# Neural-network predictions

At the ML-r²SCAN+rVV10 level, amorphous Te-Bi (31 at.% Bi, balance Te) (remark: a learned potential made the glass) shows an elastic modulus (E) of 21.6 GPa.
According to ML-r²SCAN, amorphous Fe-Zr-Ta (20 at.% Zr and 9 at.% Ta, balance Fe) (remark: a learned potential made the glass; the modulus is about 15% above a fully relaxed glass's) has an elastic modulus (E) of 119 GPa.
At the ML-r²SCAN+rVV10 level, amorphous SiAlBON (28.6 at.% Si, 8.6 at.% Al, 2 at.% B, 36.5 at.% O and 24.3 at.% N) (remark: a learned potential made the glass) shows an elastic modulus (E) of 145 GPa.
At the ML-r²SCAN+rVV10 level, amorphous LaYAlON (31.3 at.% La, 10 at.% Y, 6.2 at.% Al, 15.2 at.% O and 37.3 at.% N) (remark: a learned potential made the glass) shows an elastic modulus (E) of 75 GPa.
According to ML-r²SCAN, amorphous Co62Al22Nb11C5 (remark: a learned potential made the glass; the modulus is about 15% above a fully relaxed glass's) has an elastic modulus (E) of 157 GPa.
At the ML-r²SCAN level, amorphous Ti47B42Zn11 (remark: a learned potential made the glass; the modulus is about 15% above a fully relaxed glass's) shows an elastic modulus (E) of 193 GPa.
At the ML-r²SCAN+rVV10 level, amorphous As-Se-Bi (34 at.% Se and 27 at.% Bi, balance As) (remark: a learned potential made the glass) shows an elastic modulus (E) of 24.6 GPa.
At the ML-r²SCAN+rVV10 level, amorphous B-Al (12 at.% Al, balance B, ρ = 2.198 g/cm³) (remark: a learned potential made the glass) shows an elastic modulus (E) of 244 GPa.
According to ML-r²SCAN+rVV10, amorphous sodium indium gallium tin oxide (In/(Na+In+Ga+Sn) = 0.16, Ga/(Na+In+Ga+Sn) = 0.1, Sn/(Na+In+Ga+Sn) = 0.06) (remark: a learned potential made the glass) has an elastic modulus (E) of 55 GPa.
According to ML-r²SCAN+rVV10, amorphous tellurium titanium aluminum oxide (Ti/(Te+Ti+Al) = 0.19, Al/(Te+Ti+Al) = 0.08) (remark: a learned potential made the glass) has an elastic modulus (E) of 53 GPa.
According to ML-r²SCAN+rVV10, amorphous ZrNbON (33.7 at.% Zr, 4.2 at.% Nb, 31.1 at.% O and 31.1 at.% N) (remark: a learned potential made the glass) has an elastic modulus (E) of 151 GPa.
At the ML-r²SCAN+rVV10 level, amorphous Ti89Zr11 oxide (remark: a learned potential made the glass) shows an elastic modulus (E) of 127 GPa.
At the ML-r²SCAN+rVV10 level, amorphous Se-Sc-Sb-Te (22 at.% Sc, 16 at.% Sb and 9 at.% Te, balance Se) (remark: a learned potential made the glass) shows an elastic modulus (E) of 31.8 GPa.
According to ML-r²SCAN+rVV10, amorphous Zr79Sr21 oxide (remark: a learned potential made the glass) has an elastic modulus (E) of 113 GPa.
At the ML-r²SCAN+rVV10 level, amorphous barium niobium aluminum oxide (Ba0.81Nb0.12Al0.07O1.215) (remark: a learned potential made the glass) shows an elastic modulus (E) of 42.1 GPa.
According to ML-r²SCAN+rVV10, amorphous silicon magnesium oxide (Si0.97Mg0.03O1.97) (remark: a learned potential made the glass) has an elastic modulus (E) of 70 GPa.
At the ML-r²SCAN+rVV10 level, amorphous Si86N14 oxide (remark: a learned potential made the glass) shows an elastic modulus (E) of 71 GPa.
According to ML-r²SCAN+rVV10, amorphous boron silicon lanthanum aluminum oxide (Si/(B+Si+La+Al) = 0.23, La/(B+Si+La+Al) = 0.23, Al/(B+Si+La+Al) = 0.18) (remark: a learned potential made the glass) has an elastic modulus (E) of 67 GPa.
At the ML-r²SCAN+rVV10 level, amorphous Ga17Ge6Se77 (remark: a learned potential made the glass) shows an elastic modulus (E) of 18.5 GPa.
According to ML-r²SCAN+rVV10, amorphous LaHfON (21.9 at.% La, 17.9 at.% Hf, 43.4 at.% O and 16.9 at.% N) (remark: a learned potential made the glass) has an elastic modulus (E) of 98 GPa.
According to ML-r²SCAN+rVV10, amorphous IZO (Zn:In = 84:16) (remark: a learned potential made the glass) has an elastic modulus (E) of 93 GPa.
According to ML-r²SCAN+rVV10, amorphous SiBON (26.7 at.% Si, 12.6 at.% B, 37.7 at.% O and 23.1 at.% N) (remark: a learned potential made the glass) has an elastic modulus (E) of 104 GPa.
At the ML-r²SCAN+rVV10 level, amorphous S-Sb-As (30 at.% Sb and 25 at.% As, balance S) (remark: a learned potential made the glass) shows an elastic modulus (E) of 20.4 GPa.
At the ML-r²SCAN+rVV10 level, amorphous zinc zirconium oxide (Zn0.88Zr0.12O1.12) (remark: a learned potential made the glass) shows an elastic modulus (E) of 94 GPa.